HgS [P3221, No. 154], sulfur-on-mercury antisite defect, in the growth environment that most promotes this defect by ML-r²SCAN+rVV10 with HSE06 band edges (remark: further charges may be stable) → formation energy with the Fermi level at midgap 1.3 eV
HgSnBe2Se6S4 [C2/m, No. 12], vacancy on the sulfur sublattice, in the growth environment that most promotes this defect by ML-r²SCAN with HSE06 band edges (remark: further charges may be stable) → formation energy with the Fermi level at midgap 0.9 eV
Al2SrO4 [Pbcn, No. 60], nitrogen substitutional on oxygen by an ML model of the study of a defect (r²SCAN, against HSE06's band edges) (remark: further charges may be stable) → ΔE_f of the defect at midgap under optimal growth conditions for its formation 2.0 eV
ordered AgInSe0.5S1.5 [C2, No. 5], chlorine substitutional on selenium, in the growth environment that most promotes this defect by ML-r²SCAN+rVV10 with HSE06 band edges (remark: further charges may be stable) → formation energy with the Fermi level at midgap 0.5 eV
Sn2Te5 [C2/m], interstitial Y by an ML model of the study of a defect (r²SCAN+rVV10, against HSE06's band edges) (remark: further charges may be stable) → ΔE_f of the defect at midgap under optimal growth conditions for its formation 1.9 eV
Re6Ba2S11 [P-4m2, No. 115], vanadium substitutional on barium, in the growth environment that most promotes this defect by ML-r²SCAN+rVV10 with HSE06 band edges (remark: further charges may be stable) → formation energy with the Fermi level at midgap 2.3 eV
HfMnSr2S5 [Cmc21, No. 36], erbium substitutional on manganese, in the growth environment that most promotes this defect by ML-r²SCAN+rVV10 with HSE06 band edges (remark: further charges may be stable) → formation energy with the Fermi level at midgap 0.2 eV
Zr2TiCa3N6 [C2/m, No. 12], lanthanum substitutional on calcium, in the growth environment that most promotes this defect by ML-r²SCAN with HSE06 band edges (remark: further charges may be stable) → formation energy with the Fermi level at midgap -0.6 eV